Estimated by a model fitted to DFT

When a film of rhodium(III) sulfide (010) [Pbcn] on zirconia(100) [Pca2₁] is calculated with ML-predicted r2SCAN+rVV10, the separation work is 0.56 J m-2.
When a nickel(111) coating on N-terminated molybdenum mononitride (112̄0) is calculated with ML-predicted r2SCAN+rVV10 (remark: this method has passed no lab check, and failed one on pairs that react), the ideal work of separation (W_sep) is 2.43 J m-2.